Surrogate-model predictions

film of cubic RhSi(111) on cubic GaN(111)A by ML-estimated r²SCAN+rVV10 (remark: this method failed a lab check: work of separation) => work per unit area to separate the interface into two free surfaces 4.4 J m⁻²
film of rhombohedral Ni<sub>3</sub>S<sub>2</sub>(10-11) on hexagonal InGaO<sub>3</sub>(0001) by ML-estimated r²SCAN+rVV10 (remark: this method failed a lab check: work of separation) => work per unit area to separate the interface into two free surfaces 0.6 J m⁻²
film of orthorhombic PtGe<sub>2</sub>(110) on hexagonal ZrB<sub>2</sub>(11-20) by ML-estimated r²SCAN+rVV10 => work per unit area to separate the interface into two free surfaces 2.7 J m⁻²
R-3c CaCO3(10-11) on R-3 CaSnF6(01-12) by ML-estimated r²SCAN+rVV10 => work per unit area to separate the interface into two free surfaces 0.8 J m⁻²
film of rhombohedral Ti<sub>2</sub>O<sub>3</sub>(11-20) on tetragonal AgYTe<sub>2</sub>(101) by ML-estimated r²SCAN+rVV10 (remark: this method failed a lab check: work of separation) => work per unit area to separate the interface into two free surfaces 0.8 J m⁻²
film of hexagonal HfB<sub>2</sub>(11-20) on tetragonal TiAl<sub>3</sub>(001) by ML-estimated r²SCAN+rVV10 => work per unit area to separate the interface into two free surfaces 4.2 J m⁻²
film of cubic HfN(100) on hexagonal WN(10-12) by ML-estimated r²SCAN+rVV10 => work per unit area to separate the interface into two free surfaces 3 J m⁻²
film of cubic YZn(100) on monoclinic LuNbO<sub>4</sub>(110) by ML-estimated r²SCAN+rVV10 (remark: this method failed a lab check: work of separation) => work per unit area to separate the interface into two free surfaces 1.6 J m⁻²
film of NaCl-type NdS(100) on cubic YMg(110) by ML-estimated r²SCAN+rVV10 => work per unit area to separate the interface into two free surfaces 1.2 J m⁻²
film of tetragonal NbAs(001) on trigonal Sm<sub>2</sub>O<sub>2</sub>S(0001) by ML-estimated r²SCAN+rVV10 (remark: this method failed a lab check: work of separation) => work per unit area to separate the interface into two free surfaces 2.5 J m⁻²
film of delafossite PtCoO<sub>2</sub>(01-12) on C11b TaNi<sub>2</sub>(001) by ML-estimated r²SCAN+rVV10 => work per unit area to separate the interface into two free surfaces 3 J m⁻²
film of tetragonal Zr<sub>3</sub>Te(100) on hexagonal MoP(10-10) by ML-estimated r²SCAN+rVV10 => work per unit area to separate the interface into two free surfaces 3.1 J m⁻²